Wherever a method is named below, the value is a machine-learned estimate of what it would give, not a calculation or measurement. Some random noise has been added.

For reference, the estimated r2SCAN meta-GGA interfacial work of separation (both surfaces relaxed, impurity retained by the one that binds it more strongly) for the Cu (001)/TaN-terminated Ta2N (-12-11) (ε-Fe2N type) interface after the addition of 4.9 atoms of H per square nanometre (remark: not checked against measurements) is 2.3 J m⁻².
Turning to the interface between Pd (111) and SiO2 (101) (α-cristobalite structure) containing 0.83 ML of F (remark: this method failed a lab check: a work of adhesion's change between two substrates), the estimated r2SCAN+rVV10 relaxed film-substrate work of separation amounts to 1.00 J m⁻².
The estimated r2SCAN meta-GGA prediction for the relaxed interfacial work of separation of the Pd (111)/Zr-terminated ZrB2 (0001) (aluminium diboride type) interface after the addition of Cl at 3/4 monolayer coverage (remark: not checked against measurements) is 0.1 J m⁻².
We report the estimated r2SCAN meta-GGA relaxed interfacial work of separation for the Nb (110)/Zr-terminated CaZrO3 (010) (orthorhombic perovskite type) stack with N at an areal density of 3.1 nm^-2 between the layers (remark: not checked against measurements) as 1.3 J m⁻².
Evaluating the relaxed adhesion energy (work per area to split the interface, minimized over which surface keeps the impurity) for the Cu (111)-on-Mo2N (001) (anti-anatase type) interface carrying 3.7 N atoms per square nanometre (remark: not checked against measurements) with estimated r2SCAN meta-GGA gives 1.6 J m⁻².
For reference, the estimated r2SCAN+rVV10 relaxed film-substrate work of separation for Nb (110) deposited over 4.0 atoms of O per square nanometre on Nb2O5 (111) (B-type pentoxide type) (remark: this method failed a lab check: a work of adhesion's change between two substrates) is 1.45 J m⁻².
When the Na (110)/SrF2 (111) (fluorite type) junction incorporating 1 ML of S (remark: not checked against measurements) is treated with estimated r2SCAN meta-GGA, the work of separation (relaxed separated slabs minus the joined interface, per unit area, with the impurity on its preferred side) is 0.3 J m⁻².
The entry for Ag (111) deposited over H at an areal density of 14.1 nm^-2 on GeO2 (101) (rutile structure) (remark: this method failed a lab check: a work of adhesion's change between two substrates) records the estimated r2SCAN+rVV10 relaxed adhesion energy (work per area to split the interface, minimized over which surface keeps the impurity) as 0.8 J m⁻².
Note on the Ni (001)/TaN (001) (rock salt structure) boundary decorated with Cl at a coverage of 0.62 ML (remark: not checked against measurements): work of separation with estimated r2SCAN meta-GGA is 0.74 J m⁻².
For Cr (110) deposited over F at a coverage of 1/2 ML on NaF (001) (rock salt type) (remark: this method failed a lab check: a work of adhesion's change between two substrates), the relaxed separation energy per unit area expected from estimated r2SCAN+rVV10 is about 0.4 J m⁻².
With estimated r2SCAN meta-GGA, the relaxed interfacial work of separation for the Pd (111)/ZrO2 (001) (tetragonal zirconia structure) interface with B at an areal density of 7.7 nm^-2 (remark: not checked against measurements) is about 1.4 J m⁻².
The estimated r2SCAN meta-GGA value of the relaxed separation work for LiAlO2 (100) (γ-LiAlO2 type) covered first with Zr impurities at 1.2e15 cm⁻² and then with Ru (0001) (remark: not checked against measurements) is 1.0 J m⁻².
The relaxed work of separation (impurity left on the energetically preferred surface) for an overlayer of Pt (001) on TeO2 (101) (paratellurite type) with 10.0 atoms of S per square nanometre at the buried interface (remark: not checked against measurements), according to estimated r2SCAN meta-GGA, is about 0.14 J m⁻².
[estimated r2SCAN+rVV10] The separation energy per unit area (after relaxation, impurity kept on the side that minimizes the energy) for a film of Co (0001) on Ta-terminated TaN (10-11) (tungsten carbide structure) with 2.5e14 Al atoms per square centimetre at the interface (remark: this method has passed no lab check, and failed one on pairs that react) is 4.2 J m⁻².
[estimated r2SCAN+rVV10] The work of separation (relaxed, with the impurity staying on whichever surface gives the lower energy) for a film of In (101) on LiF (110) (rock salt type) with 9.7 atoms of Mn per square nanometre at the interface (remark: this method failed a lab check: a work of adhesion's change between two substrates) is 0.3 J m⁻².
